amorphous Si27Ge13Se60 was studied in an ML model of a learned potential, where its density ρ equals 3.46 g/cm³.
Within an ML model of a learned potential, amorphous Si<sub>0.75</sub>La<sub>0.21</sub>Al<sub>0.04</sub>O<sub>1.12</sub>N<sub>0.503</sub> is found to have a density ρ of 3.56 g/cm³.